Surrogate-model predictions for materials that may not exist (not simulated directly):

When Zr3AuZn4 in P4/mmm is calculated with ML-r2SCAN, the speed of longitudinal sound waves is 4.44 km s⁻¹. When Ba2Ca2Ge7Au9 in P4/nmm is calculated with ML-r2SCAN, the ν is 0.360. We ran ML-r²SCAN+rVV10 on RaAu2BiSb in P4/nmm and found that its cohesive energy is 3.64 eV/atom. When LuSbO4 in C2/m is calculated with ML-r2SCAN, the zero-point vibrational energy (ZPVE) is 68.8 meV atom⁻¹.